Surrogate-model predictions

wurtzite GaN in P63mc, Cl on N's site next to Sn on Ga's site; surrogate DFT-HSE06; pair binding energy (Cl_N[+2] + Sn_Ga[+1] ⇌ (Cl_N–Sn_Ga)[+3], > 0 is attractive) -1.42 eV
HfSiO4 in I41/amd, In on Si's site next to Na on Si's site; surrogate DFT-HSE06 (remark: shallow levels aren't counted); (−2/−3) thermodynamic transition level above the valence band edge 2.91 eV
anatase TiO2, migration of the As interstitial, 3+ charge state; ML-predicted DFT-HSE06; migration barrier 1.55 eV
rhombohedral LaAlO3 in R-3c, K on Al's site next to a vacancy of La; estimated DFT-HSE06; pair binding energy (K_Al[0] + v_La[−1] ⇌ (K_Al–v_La)[−1], > 0 is attractive) 2.73 eV
α-Al2O3, Se_O-Ba_Al; ML-estimated DFT-HSE06; pair binding energy (Ba_Al[−1] + Se_O[0] ⇌ (Ba_Al–Se_O)[−1], > 0 is attractive) 0.43 eV
3C-SiC in F-43m, #216, Sn_C-Be_Si; estimated DFT-HSE06; pair binding energy (neutral pair from neutral constituents, > 0 is attractive) 3.28 eV
monoclinic ZrO2, Co_i-v_Zr; ML-predicted DFT-HSE06 (remark: shallow levels aren't counted); (−1/−2) thermodynamic transition level above the valence band edge 2.23 eV
monoclinic InGaZnO4 in P2/m, #10, Y_Ga-Al_Ga, compositionally ordered alloy; ML-estimated DFT-HSE06; pair binding energy (Al_Ga[0] + Y_Ga[+1] ⇌ (Al_Ga–Y_Ga)[+1], > 0 is attractive) 0.1 eV
monoclinic HfO2 in P21/c, La on Hf's site next to interstitial F; ML-DFT-HSE06; pair binding energy (La_Hf[−1] + F_i[−1] ⇌ (La_Hf–F_i)[−2], > 0 is attractive) 0.43 eV
beta-Ga2O3, Ga_i-P_O; ML-estimated DFT-HSE06; pair binding energy (neutral pair from neutral constituents, > 0 is attractive) 2.71 eV
β-Si3N4, migration of the Cd interstitial, 2+ charge state; surrogate DFT-r2SCAN; migration barrier 0.06 eV
cubic BN in F-43m, #216, Si_N-Ca_B; estimated DFT-HSE06 (remark: shallow levels aren't counted); (+4/+3) thermodynamic transition level above the valence band edge 0.27 eV